## Hf₉La₂Sr (space group No. 166)
ML-r2SCAN results
plasma energy: 2.5 eV

## TbN (100) surface (space group No. 225)
ML-r2SCAN results
energy of adsorption of H₂O (r²SCAN meta-GGA): -0.6 eV

## HgMgS (6.25% Hg)/InAs heterostructure, coherently strained to (110)-oriented Ge
ML-HSE06 + SOC results
remark: this method failed a lab check
valence band offset (Hg₀.₀₆₂₅Mg₀.₉₃₇₅S relative to InAs): -2.5 eV

## Bi₆Zr₃Cs₂Se₁₁ (space group No. 173)
ML-r²SCAN+rVV10 results
modulus of elasticity in shear: 11 GPa

## interface between ReSi and CdSe(0001)
ML-r²SCAN with HSE06 band edges results
remark: this method failed a lab check
n-type barrier height: -0.2 eV

## NiCoInVF₁₀ (space group No. 5)
ML-r²SCAN+U results
remark: without LO-TO splitting
highest optical phonon frequency at Γ: 595 cm⁻¹

## CuPd(110) on TiSi(210) (FeB structure)
ML-r²SCAN+rVV10 results
remark: this method failed a lab check
reversible work per unit area to separate the interface into two free surfaces: 3.6 J/m²

## Ti₂Sr₃Ge₁₀Te₂N (space group No. 59)
ML-r²SCAN+rVV10 results
modulus of elasticity in shear: 41 GPa

## In₀.₃₁₂₅Ga₀.₆₈₇₅As₀.₃₁₂₅Sb₀.₆₈₇₅/AlAsSb (81.25% Sb) heterostructure, coherently strained to (001)-oriented GaSb
ML-HSE06 + SOC results
remark: this method failed a lab check
valence band offset (In₀.₃₁₂₅Ga₀.₆₈₇₅As₀.₃₁₂₅Sb₀.₆₈₇₅ relative to AlAs₀.₁₈₇₅Sb₀.₈₁₂₅): 0.4 eV

## Sn₃Ga₂ZrO₁₁ (space group No. 146)
ML-r²SCAN+rVV10 results
modulus of elasticity in shear: 90 GPa

## cubic LaMg(100)/orthorhombic GdScO₃(001) interface
ML-r²SCAN+rVV10 results
remark: this method failed a lab check
work per unit area to separate the interface into two free surfaces: 1.6 J/m²

## Hf₃Si₂Mo₇Pd₆Ru₂ (310) surface (space group No. 225)
ML-r2SCAN results
surface energy: 2.4 J/m²

## Pmmn Cu3Sn(100) on P21/m ZrS3(001)
ML-r²SCAN+rVV10 results
remark: this method failed a lab check
work per unit area to separate the interface into two free surfaces: 0.5 J/m²

## Cu₇Mg₃Ge₄ (space group No. 12)
ML-r2SCAN results
formation energy: -0.1 eV per atom

## Pr3RhS4 (space group I-42d), (103) surface
ML-r²SCAN+rVV10 results
surface energy: 1.0 J/m²

## SnIr₃Mg₂ (space group No. 65), neutral Sn-site vacancy (V_Sn), Sn-rich
ML-r2SCAN results
formation energy: 3.5 eV

## cubic RbI(110)/brownmillerite Ca₂Al₂O₅(010) heterostructure
ML-r²SCAN+rVV10 with HSE06 band edges results
valence band offset (RbI relative to Ca₂Al₂O₅): 0.0 eV

## rhombohedral BaSnF₆(112̄0)/tetragonal CuInSe₂(103) interface
ML-r²SCAN+rVV10 results
remark: this method failed a lab check
work per unit area to separate the interface into two free surfaces: 0.4 J/m²

## rhombohedral CaSnF₆(011̄2)/layered LiNbO₂(0001) heterostructure
ML-r²SCAN+rVV10 with HSE06 band edges results
valence band offset (CaSnF₆ relative to LiNbO₂): -6.8 eV

## Ru with H in solid solution (800 K)
ML-r2SCAN results
Gibbs free energy of grain boundary segregation: -0.5 eV

## Lu3O2 (space group P21/m)
ML-r2SCAN results
formation energy: -2.5 eV per atom

## body-centered cubic Mo(110)/orthorhombic InSbS₃(001) stack
ML-r²SCAN+rVV10 with HSE06 band edges results
remark: this method failed a lab check
n-type barrier height: 0.5 eV

## ordered Ba₀.₅Ca₀.₅O₂ (112) surface (space group No. 127)
ML-r²SCAN+rVV10 results
surface energy: 0.8 J/m²

## Ge₃Se₄ (110) surface (space group No. 87)
ML-r2SCAN results
WF: 5.0 eV

## amorphous SiO2/HfO2 with an oxide layer of 50% Y and 50% Zr
ML-r2SCAN results
remark: a learned potential made the glass; this method failed a lab check; the HfO2 is largely crystalline
Vth shift: -0.23 V

## Sn₃Ir₂CuY₃ (space group No. 189)
ML-r2SCAN results
modulus of elasticity in shear: 58 GPa

## pyrite CuS₂(100)/cubic Ge(100) stack
ML-r²SCAN+rVV10 with HSE06 band edges results
remark: this method failed a lab check
n-type barrier height: 0.7 eV

## Pd₅CeAs (space group No. 123)
ML-r2SCAN results
bulk modulus K: 137 GPa

## CsTaB2O6 (space group Pmn21), Ce on Ta's site
ML-r²SCAN with HSE06 band edges results
remark: further charges may be stable
(0/+) charge transition level above the VBM: 1.2 eV

## wurtzite-stannite Cu₂ZnSiS₄(010)/cubic SiC₂N₄(111) heterostructure
ML-r²SCAN+rVV10 with HSE06 band edges results
valence band offset (Cu₂ZnSiS₄ relative to SiC₂N₄): 1.3 eV

## CuAu(101)–ZnO(101̄0) interface
ML-r²SCAN+rVV10 results
remark: this method failed a lab check
reversible work per unit area to separate the interface into two free surfaces: 1.4 J/m²

## Pb₈Cs₆SbBr₂₄ (100) surface (space group No. 15)
ML-r2SCAN results
ionization potential: 5.3 eV